Rough figures, taken from calculations and perturbed at random.

Approximate r2SCAN+rVV10 with HSE06 band edges predicts the conduction offset (film less substrate) for Cc Cu2GeS3(010) on Pnma SnSe(100) to be about 0.1 eV.
Note that the approximate DFT (r2SCAN) segregation energy (from the interior of Si) for interstitial F at the Ge/Si(111) interface (1.95×10¹⁴ per cm²) (remark: another sort of site lies lower) is about 0.06 eV.
What does approximate hybrid DFT (HSE06) give for the binding energy (positive if they attract) (Fermi level at the valence band's top) of Mg_B-H_i in zinc-blende BN? about 0.98 eV.
Estimated conduction offset (film less substrate) for InSe (0001) [R3m] covered by KLuS2 (0001) [R-3m] (approximate r2SCAN+rVV10 with HSE06 band edges): about 2.9 eV.
